Machine-learning estimates, not calculations

crystal  functional  remark  work of separation [J/m²]
TiAl(101) on top of C49-structured TiSi₂(001)  ML-predicted r2SCAN+rVV10  this method has passed no lab check, and failed one on pairs that react  3.3
Sr₂Ru₃O₁₀(101̄) (C2/m) covered by SrNbO₃(010) (Pnma)  ML-predicted r2SCAN+rVV10  -  4.1
AlGaAs₂(100) (P4̄m2) [zincblende (110)] covered by TaN(112̄0) (P6̄m2)  ML-predicted r2SCAN+rVV10  this method failed a lab check: work of separation  1.9
Ru(0001) (P6₃/mmc) covered by ScPd₃(111) (Pm3̄m)  ML-predicted r2SCAN+rVV10  -  4